# Surrogate-model predictions (not calculations)

ML-r2SCAN predicts that InAg₆Li₁₂ [R3̄, rhombohedral] has a formation energy per atom of -0.14 eV atom⁻¹.
ML-r2SCAN+rVV10 predicts that Hg6Bi2Se5S3 [P1] has a formation energy per atom of -0.23 eV atom⁻¹.
ML-HSE06 predicts that FrCl3 [Pnma] has a formation energy per atom of -1.15 eV atom⁻¹.
ML-r2SCAN predicts that IrSc₂O₆ [P3̄1m, trigonal] has a formation energy per atom of -2.36 eV atom⁻¹.
ML-r2SCAN+rVV10 gives C₉H₈AgCl₅O₃S₂ [P2₁, monoclinic] a formation energy per atom of -0.28 eV atom⁻¹.
ML-r2SCAN+rVV10 gives Hg₄AlSe₅ [I4̄, tetragonal] a formation energy per atom of -0.37 eV atom⁻¹.
ML-r2SCAN+rVV10 gives Nb2NiSe6 [Cmm2] a formation energy per atom of -0.77 eV atom⁻¹.
ML-r2SCAN predicts that CrMoC₂ [P6₃/mmc, hexagonal] has a formation energy per atom of 0.04 eV atom⁻¹.